Approximate values from a learned model (not calculations).

Ta alloyed with F (T = 800 K) / ML-r2SCAN / GB segregation free energy: -1.38 eV
bilayer SiSb2Te4 / ML-r2SCAN+rVV10 (remark: this method failed a lab check) / separation energy per unit area: 0.329 J/m^2
monolayer SnSe on Re(0001) / ML-r2SCAN+rVV10 with HSE06 band edges (remark: this method failed a lab check) / n-type SBH: 0.73 eV
Al0.0625Ga0.9375As0.1875Sb0.8125/AlAs1−xSbx (x = 0.6875) interface grown on InP(001) / ML-HSE06+SOC (remark: this method failed a lab check) / valence band discontinuity ΔEv (positive if higher in Al0.0625Ga0.9375As0.1875Sb0.8125): 0.53 eV
a-HgZnO2 on 4H-SiC / ML-r2SCAN with hybrid band edges (remark: a learned potential made the glass; this method failed a lab check) / conduction-edge offset (barrier for electrons): -1.48 eV
Sn4CoK3 in Pmmn, Ba replacing K (Ba_K), in the growth regime where the defect forms most readily / ML-r2SCAN with HSE06 band edges (remark: further charges may be stable) / formation energy ΔEf with the Fermi level at the center of the bandgap: 0.29 eV
Co6WTi (101) in P4/mmm / ML-r2SCAN / work function Φ: 4.36 eV
Li2BeSiSe4 in I-4 / ML-r2SCAN / valence-band hole effective mass: 0.80 m_e
Ca3YAl3Sn2 in P-62m / ML-r2SCAN / bulk modulus B0: 53 GPa
(CH3PH3)2AlBr4 in Cmce / ML-HSE06+D3 / estimated Eg: 5.31 eV
ordered Ga0.25Al0.75P in P-62m / ML-HSE06 / ε_inf: 7.71
Ga6IrSc in P4/mmm / ML-r2SCAN / free-carrier plasma frequency: 5.20 eV
Cr3Si on BAs(110) / ML-r2SCAN / interface energy: 2.28 J/m^2
PtBaS2 in Cmcm, Br replacing S (Br_S), in the growth regime where the defect forms most readily / ML-r2SCAN+rVV10 with HSE06 band edges (remark: further charges may be stable) / formation energy ΔEf with the Fermi level at the center of the bandgap: 1.58 eV
Be2MgNa2SiSe6 in P1 / ML-HSEsol (remark: without LO-TO splitting) / highest Γ-point phonon frequency: 554 cm^-1
ThAgLi2Cl8 in P-1 / ML-r2SCAN+rVV10 / valence-band hole effective mass: 4.4 m_e
ScPd8Te2 in Immm / ML-r2SCAN / free-carrier plasma frequency: 3.30 eV
C in P63/mmc, dilute Ga solute / ML-r2SCAN+rVV10 / solution energy relative to the elemental solute: 6.91 eV
W5Si3 on Si(110), with segregated H / ML-r2SCAN / interface energy: 1.38 J/m^2
MnCu2Te2 in P-3m1 / ML-r2SCAN / bulk modulus B0: 59 GPa
CuSbAs2 in Pmn2_1 / ML-r2SCAN / electron-phonon resistivity at 300 K: 47 uOhm cm
amorphous Ga14As26Te60 / ML-r2SCAN (remark: a learned potential made the glass) / static dielectric constant: 23.1
Ca3In2S4 in P-3m1 / ML-r2SCAN (remark: without LO-TO splitting) / highest Γ-point phonon frequency: 297 cm^-1
Se34Tl16Pt30 in P1 / ML-HSE06 / enthalpy of formation: -0.46 eV atom⁻¹